ML-r2SCAN predicts that amorphous Si58Ti23Sr11Sc8 oxide (remark: a learned potential made the glass) has an energy of formation of -3.07 eV atom⁻¹.